Estimates, from a fitted model

For each compound: ML-estimated band gap [eV]; ML-estimated Debye temperature [kelvin]; ML-estimated average volume per atom [Å³]; ML-estimated bulk modulus B [gigapascals]; ML-estimated enthalpy of formation from the elements [eV per atom]
Sr$_2$YbTaO$_6$: 4.0 410 13.8 144 -3.53
K3Mn2O4: 1.8 330 16.4 52 -1.87
Ba$_{0.98}$Se$_{0.02}$S: 3.7 240 33 47.0 -2.40
Mn$_{0.99}$Al$_{0.01}$O: 3.8 510 11.0 154 -2.01
K0.97Na0.03SmTe2: 2.1 180 36 28.2 -1.59
CuGa$_{0.64}$Cr$_{0.36}$O$_2$: 2.8 450 11.1 172 -1.65
zinc metaborate (ZnB2O4): 6.4 770 8.7 195 -2.52
GeP2Se6: 1.9 160 27 17.3 -0.20
Mg$_{0.28}$Ga$_{1.72}$O$_3$: 5.1 550 10.7 181 -2.38
AsH6Se4N: 2.0 190 16.0 13.8 -0.17
Dy$_2$S$_2$O$_7$: 6.2 370 13.1 88 -2.67
C3FeK2N2O5: 3.1 320 15.6 32.6 -1.26
KCd$_{0.95}$Zn$_{0.05}$F$_3$ (space group No. 221): 6.4 320 16.2 58 -2.67
NdH2NO5: 4.6 340 10.6 53 -1.58
MnSbZnSe$_3$: 1.4 210 25 41.2 -0.61
Zn$_{0.02}$Hg$_{0.98}$Te (space group No. 186): 0.16 140 34 43.4 -0.17
ScCuTe$_4$: 0.31 200 27 39.9 -0.64
VAg(SO$_3$)$_3$: 2.2 280 13.6 27.2 -1.45
As$_4$K$_2$Mg$_5$: 1.6 310 25 35.5 -0.81
Cd$_{0.1}$Mn$_{0.9}$Ga$_2$Se$_4$: 2.5 230 25 43.5 -0.79
InNdO$_9$Te$_3$: 3.7 280 15.5 52 -1.79
Ge0.1Pb0.92Se0.9S0.08: 0.29 170 28 48.8 -0.46
Ca2FePO6: 2.3 590 11.2 146 -2.83
F$_2$: 6.1 160 15.2 4.01 -0.22